{"compound": "1L MoSSe (Se side down) contacted by Tl(0001)", "method": "ML-r2SCAN+rVV10 with HSE06 band edges", "remark": "this method failed a lab check", "electron barrier [eV]": 0.5}
{"compound": "1L SnS contacted by Nb(100)", "method": "ML-r2SCAN+rVV10 with HSE06 band edges", "remark": "this method failed a lab check", "electron barrier [eV]": 0.9}